Fd-3m LaNi2(111) on F-43m GaAs(111)B, fit 2 by ML-r²SCAN+rVV10 (remark: this method failed a lab check) → work of separation 2.71 J/m²